## Th5Se3S2O5 (No. 129)
ML-r²SCAN results
predicted hydrostatic deformation potential of the gap (dE_g/dlnV): 2.53 eV

## LaMg5 (No. 65)
ML-r²SCAN results
hyperbolic window width: 0.000 eV